Estimated by a model fitted to DFT

rhombohedral KLaS2 (0001) on ferroelectric orthorhombic ZrO2 (100)
functional: ML-estimated r²SCAN+rVV10
work per unit area to separate the interface into two free surfaces: 0.29 J/m²

monoclinic Ir4Si5 (001) on hexagonal InN (10-10)
functional: ML-estimated r²SCAN+rVV10
remark: this method failed a lab check: work of separation
work per unit area to separate the interface into two free surfaces: 3.53 J/m²

Cr (110) on diamond-structured C (001)
functional: ML-estimated r²SCAN+rVV10
remark: this method failed its lab check
reversible work per unit area to separate the interface into two free surfaces: 3.88 J/m²

Im-3m Na(100) on Pa-3 PdSb2(100)
functional: ML-estimated r²SCAN+rVV10
work per unit area to separate the interface into two free surfaces: 1.23 J/m²

Pt3Sn (111) on TiN (110)
functional: ML-estimated r²SCAN+rVV10
remark: this method has passed no lab check, and failed one on pairs that react
reversible work per unit area to separate the interface into two free surfaces: 3.19 J/m²

rock-salt TbAs (100) on TiSi2 (001) [Fddd]
functional: ML-estimated r²SCAN+rVV10
work per unit area to separate the interface into two free surfaces: 1.56 J/m²

cubic LaNi2 (100) on cubic Yb (100)
functional: ML-estimated r²SCAN+rVV10
work per unit area to separate the interface into two free surfaces: 2.18 J/m²

CsCl-type PrCd (111) on rhombohedral PdCoO2 (01-15)
functional: ML-estimated r²SCAN+rVV10
work per unit area to separate the interface into two free surfaces: 3.89 J/m²

hexagonal MnBi (10-10) on trigonal CuScS2 (11-20)
functional: ML-estimated r²SCAN+rVV10
remark: this method failed a lab check: work of separation
work per unit area to separate the interface into two free surfaces: 0.68 J/m²

Ba (110) on C49-structured TiSi2 (001)
functional: ML-estimated r²SCAN+rVV10
remark: this method has passed no lab check, and failed one on pairs that react
reversible work per unit area to separate the interface into two free surfaces: 1.55 J/m²

hexagonal Pt2B (0001) on hexagonal CdSe (0001)A
functional: ML-estimated r²SCAN+rVV10
remark: this method failed a lab check: work of separation
work per unit area to separate the interface into two free surfaces: 1.31 J/m²

tetragonal BiOI (001) on cubic CsBr (100)
functional: ML-estimated r²SCAN+rVV10
work per unit area to separate the interface into two free surfaces: 0.15 J/m²

R-3m CaCN2(11-20) on Pnma SrHfO3(001)
functional: ML-estimated r²SCAN+rVV10
work per unit area to separate the interface into two free surfaces: 1.43 J/m²

kagome CoSn (10-10) on chalcopyrite CaGeN2 (100)
functional: ML-estimated r²SCAN+rVV10
remark: this method failed a lab check: work of separation
work per unit area to separate the interface into two free surfaces: 2.24 J/m²

P21212 Pd7Se4(010) on Pnma NiGe(011)
functional: ML-estimated r²SCAN+rVV10
work per unit area to separate the interface into two free surfaces: 2.39 J/m²

cubic Nb3Pt (110) on rhombohedral RbSmSe2 (10-14)
functional: ML-estimated r²SCAN+rVV10
remark: this method failed a lab check: work of separation
work per unit area to separate the interface into two free surfaces: 1.78 J/m²